* trigonal Ca13La4Al5Zn2Pd (P3m1): ML-r2SCAN ρ0λ product 57.0 ×10⁻¹⁶ Ω m²
* tetragonal YCrTl3 (I4mm): ML-r2SCAN ρ0λ product 21.5 ×10⁻¹⁶ Ω m²
* Y4Ti3Se (Cmmm): ML-r2SCAN ρ0λ product 40.5 ×10⁻¹⁶ Ω m²
* trigonal AcMgOsO6 (P312): ML-r2SCAN ρ0λ product 109 ×10⁻¹⁶ Ω m²
* Y2CuPd (Amm2): ML-r2SCAN ρ0λ product 14.9 ×10⁻¹⁶ Ω m²
* monoclinic VNb6Pt2 (C2/m): ML-r2SCAN ρ0λ product 13.8 ×10⁻¹⁶ Ω m²
* orthorhombic NiFeP2 (Pnma): ML-r2SCAN ρ0λ product 23.7 ×10⁻¹⁶ Ω m²
* tetragonal PdAgAl2 (P4/mmm): ML-r2SCAN ρ0λ product 11.2 ×10⁻¹⁶ Ω m²
* hexagonal TiFe3Ge2 (P6_3/mmc): ML-r2SCAN ρ0λ product 16.2 ×10⁻¹⁶ Ω m²
* LaAuGaIn2 (I-4m2): ML-r2SCAN ρ0λ product 24.4 ×10⁻¹⁶ Ω m²
* tetragonal Nb2As3 (P4_2/mmc): ML-r2SCAN ρ0λ product 22.3 ×10⁻¹⁶ Ω m²
* rhombohedral Ba2AgGe4Pd2 (R3): ML-r2SCAN+rVV10 ρ0λ product 22.3 ×10⁻¹⁶ Ω m²
* monoclinic AlAg2Bi2 (C2/m): ML-r2SCAN ρ0λ product 16.1 ×10⁻¹⁶ Ω m²
* hexagonal Ti3Pt2CuGa2Al (P-6m2): ML-r2SCAN ρ0λ product 25.5 ×10⁻¹⁶ Ω m²
* orthorhombic ordered Ta0.8125Nb0.1875 (Amm2): ML-r2SCAN ρ0λ product 5.22 ×10⁻¹⁶ Ω m²
* cubic Y4Zn2C (Fd-3m): ML-r2SCAN ρ0λ product 53.0 ×10⁻¹⁶ Ω m²
* orthorhombic Rh2In3Te (Fmm2): ML-r2SCAN ρ0λ product 22.9 ×10⁻¹⁶ Ω m²
* orthorhombic Ca5Mg5Zr2SiPd2 (Cmmm): ML-r2SCAN ρ0λ product 25.8 ×10⁻¹⁶ Ω m²
* rhombohedral AgHg2GeBi7 (R3m): ML-r2SCAN+rVV10 ρ0λ product 30.1 ×10⁻¹⁶ Ω m²
* rhombohedral Ba8Li18Zn3PtAu10 (R-3): ML-r2SCAN ρ0λ product 35.1 ×10⁻¹⁶ Ω m²
* orthorhombic Tm2Au (Pnma): ML-r2SCAN ρ0λ product 24.7 ×10⁻¹⁶ Ω m²
* hexagonal LaFe6P4 (P-6m2): ML-r2SCAN ρ0λ product 36.4 ×10⁻¹⁶ Ω m²
* hexagonal Mg4Pt2InGa (P-6m2): ML-r2SCAN ρ0λ product 15.1 ×10⁻¹⁶ Ω m²
* orthorhombic LaRh3Bi (Imma): ML-r2SCAN ρ0λ product 22.4 ×10⁻¹⁶ Ω m²